- Pt2Sn3–β-Ga2O3(-201) interface: ML-r²SCAN with HSE06 band edges (remark: this method failed a lab check) hole barrier 3.5 eV